Surrogate-model predictions

zinc-blende GaSb (F-43m), complex of a K_i interstitial and a nitrogen interstitial by ML-HSE06 → E_B (neutral) 1.41 eV
Si2N2O (Cmc21), nearest-neighbour pair of one B atom in place of a host Si atom and the F-on-N substitution by surrogate HSE06 → energy gain upon B_Si(-1) + F_N(+2) → B_Si–F_N(+1) 3.68 eV
anatase TiO2, complex of N at an O site and Sc at a Ti site by ML-HSE06 → association energy for N_O(+5) + Sc_Ti(-1) → N_O–Sc_Ti(+4) 0.58 eV
wurtzite GaN (P63mc), Mn on Ga's site next to Y on Ga's site by estimated HSE06 → equilibrium binding energy at the valence band's top 0.22 eV
cubic diamond (C), carbon self-interstitial next to a vanadium substitutional by estimated HSE06 hybrid DFT → complex binding energy (vanadium_C⁻ + C_i⁻ → (vanadium_C-C_i)²⁻, positive = bound) 3.35 eV
α-quartz GeO2 (P3121), interstitial iron beside phosphorus at a germanium site by surrogate HSE06 → pair binding energy for a Fermi level at the host's own trapped hole's level -1.35 eV
bixbyite Y2O3, Ge on Y's site next to Li on Y's site by ML-predicted HSE06 → binding energy of the neutral pair 3.99 eV
Cu2O (Pn-3m), Zn_Cu substitutional defect immediately neighbouring substitutional Ta on the Cu site by ML-estimated HSE06 → binding energy in the neutral charge state 0.53 eV
Hf0.5Zr0.5O2 in hafnia's polar orthorhombic form, with Hf and Zr in alternate (001) planes, Ba_Zr-Be_i pair by estimated HSE06 → binding energy (positive if they attract) (Fermi level at mid-gap) 1.02 eV
zircon (ZrSiO4), C on O's site next to interstitial H by ML-predicted HSE06 → stabilization energy of the pair in C_O(-1) + H_i(+1) → C_O–H_i(0) 2.01 eV
alpha-quartz SiO2, Na interstitial beside substitutional Ag on the Si sublattice by surrogate HSE06 → binding energy for all-neutral constituents 7.5 eV
zinc-blende ZnSe, Ge_Zn substitutional defect and one Te atom in place of a host Se atom side by side by surrogate HSE06 → binding energy (attraction positive) for Ge_Zn(0) + Te_Se(0) → Ge_Zn–Te_Se(0) 0.4 eV
zinc-blende InP, B on In's site next to Ga on In's site by surrogate HSE06 → binding energy in the neutral charge state -0.08 eV
4H-SiC (P63mc), Al-on-Si substitution in the first coordination shell of substitutional Cl on the C site by estimated HSE06 → binding energy of the neutral pair 3.68 eV
m-HfO2, nearest-neighbour pair of an interstitial Cu atom and interstitial N by surrogate HSE06 → binding energy (positive if they attract) (Fermi level at mid-gap) 0.86 eV
α-Ge, K on Ge's site next to Zn on Ge's site by ML-estimated HSE06 → binding energy (positive if they attract) (between neutral defects) 1.84 eV